Surrogate-model predictions

* I4/mcm Cr5B3(001) on Fm-3m Ir(100): ML-predicted r2SCAN+rVV10 ideal work of separation 7.12 J m⁻²
* P63/mmc Zn(0001) on Fm-3m CaTe(100): ML-predicted r2SCAN+rVV10 (remark: this method failed a lab check: work of separation) ideal work of separation 0.54 J m⁻²
* Pnnm Ti2Se(100) on P-3m1 PtTe2(0001): ML-predicted r2SCAN+rVV10 ideal work of separation 1.72 J m⁻²
* film of Nb3Sn(110) on Hf2Te(001): ML-predicted r2SCAN+rVV10 ideal work of separation 2.5 J m⁻²
* film of Na(110) on NbIr(100): ML-predicted r2SCAN+rVV10 ideal work of separation 1.72 J m⁻²
* film of NdTe(100) on Mg(10-10): ML-predicted r2SCAN+rVV10 ideal work of separation 0.91 J m⁻²
* film of SrCO3(100) on Na3P(0001): ML-predicted r2SCAN+rVV10 ideal work of separation 0.79 J m⁻²
* Pm-3m LaCd(110) on R-3 MgTiO3(01-12): ML-predicted r2SCAN+rVV10 (remark: this method failed a lab check: work of separation) ideal work of separation 1.42 J m⁻²
* Pm-3m SrHg(100) on C2/c NdB3O6(10-1): ML-predicted r2SCAN+rVV10 (remark: this method failed a lab check: work of separation) ideal work of separation 1.06 J m⁻²
* film of YB6(110) on TaO2(101): ML-predicted r2SCAN+rVV10 ideal work of separation 2.35 J m⁻²
* TiN(001)/Li2CO3(001) interface: ML-predicted r2SCAN+rVV10 (remark: this method failed a lab check: a work of adhesion's change between two substrates) ideal work of separation 0.54 J m⁻²
* Zn(0001)/NaCl(001) interface: ML-predicted r2SCAN+rVV10 (remark: this method failed a lab check: a work of adhesion's change between two substrates) ideal work of separation 0.28 J m⁻²
* film of Ta2AlC(0001) on RuSb2(010): ML-predicted r2SCAN+rVV10 (remark: this method failed a lab check: work of separation) ideal work of separation 2.99 J m⁻²
* film of MgH2(100) on Ba2ZrO4(110): ML-predicted r2SCAN+rVV10 ideal work of separation 1.12 J m⁻²
* film of tetragonal YSi2(101) on TbMg(100): ML-predicted r2SCAN+rVV10 ideal work of separation 2.58 J m⁻²
* film of tetragonal MoO2(100) on MnTe(0001): ML-predicted r2SCAN+rVV10 (remark: this method failed a lab check: work of separation) ideal work of separation 0.52 J m⁻²
* Fm-3m KF(100) on C2/m AlNbO4(001): ML-predicted r2SCAN+rVV10 ideal work of separation 0.55 J m⁻²
* Im-3m V(110) on Ia-3 In2O3(110): ML-predicted r2SCAN+rVV10 (remark: this method failed a lab check: work of separation) ideal work of separation 3.89 J m⁻²
* film of Zr5Ge3(10-10) on HfMo2(100): ML-predicted r2SCAN+rVV10 ideal work of separation 4.02 J m⁻²
* film of ScF3(100) on ZnIn2Se4(100): ML-predicted r2SCAN+rVV10 ideal work of separation 0.5 J m⁻²
* film of Sb2Te(0001) on GaP(110): ML-predicted r2SCAN+rVV10 (remark: this method failed a lab check: work of separation) ideal work of separation 0.39 J m⁻²
* film of Ga2Se3(010) on La2Hf2O7(110): ML-predicted r2SCAN+rVV10 ideal work of separation 0.78 J m⁻²
* film of SrRuO3(010) on ThRh3(100): ML-predicted r2SCAN+rVV10 ideal work of separation 4.81 J m⁻²
* film of PbSe(111) on cubic ZnS(111)A: ML-predicted r2SCAN+rVV10 ideal work of separation 0.46 J m⁻²